Estimated by a model fitted to DFT

bulk 2H-MoS2, Zn_Mo-H_i pair | ML-HSE06 | binding energy of the neutral pair: 1.74 eV
monoclinic ZrO2, vanadium interstitial defect complexed with a Mg dopant on a Zr site | ML-estimated DFT-HSE06 | pair binding energy (> 0 is attractive) for E_F at midgap: 1.96 eV
zinc-blende SiGe (F-43m), Au_Si-N_i pair, an ordered alloy | ML-estimated HSE06 (remark: shallow levels aren't counted) | depth of the -1/-2 level below the CBM: 0.22 eV
Ga2O3 (C2/m), interstitial Si diffusion, β-phase, charge +2 | ML-estimated r2SCAN | diffusion barrier: 1.01 eV
TiO2 (I41/amd), I migration by the vacancy mechanism, anatase, on O's site, paired with a vacancy of O, charge +3 | estimated r2SCAN | kinetic barrier to long-range diffusion: 2.3 eV
hexagonal La2O3, complex of Cl replacing an O atom and Si on the La site | ML-predicted HSE06 | binding energy when E_F lies at mid-gap: 0.79 eV
C-type Y2O3, complex of S in place of one O atom and a Na interstitial | surrogate HSE06 (remark: shallow levels aren't counted) | +5/+3 charge-state transition energy above the VBM: 0.69 eV
orthorhombic Si2N2O, extra K atom between lattice sites next to Ta occupying one Si site | ML-estimated HSE06 | binding energy of the +1 complex: 0.5 eV